Machine-learning estimates for materials that may not exist (not simulated directly):

compound & symmetry & method & reflectance (dip in reflectance) [%] \\
\hline
YMn₃Te₂ & P6/mmm, No. 191 & ML-r²SCAN & 34 \\
La6P2TeO3 & C2/m & ML-r²SCAN+rVV10 & 12 \\
Ba-Ag-Zn-Sn compound Ba$_2$Ag$_3$ZnSn$_4$ & P$\bar{4}$m2 & ML-r²SCAN & 43 \\
Ba-Ca-Mg compound Ba$_5$CaMg$_6$ & Immm & ML-r²SCAN & 49 \\
cobalt hafnium antimonide CoHfSb$_2$ & P4/mmm & ML-r²SCAN & 46 \\
ScNbNi4 & F-43m & ML-r²SCAN & 55 \\
Sr-Ag-Al compound Sr$_4$Ag$_3$Al & Pmm2 & ML-r²SCAN & 49 \\
Y-Sc-Ga compound YSc$_2$Ga$_2$ & I4/mmm & ML-r²SCAN & 37 \\
Ba-Pt-Cu compound BaPtCu$_2$ & Cmmm & ML-r²SCAN+rVV10 & 43 \\
La6As2TeS3 & C2/m & ML-r²SCAN & 9 \\
PdInZn & F-43m & ML-r²SCAN & 40 \\
Ga-Rh-Pt compound Ga$_5$Rh$_2$Pt & I4/mmm & ML-r²SCAN & 47 \\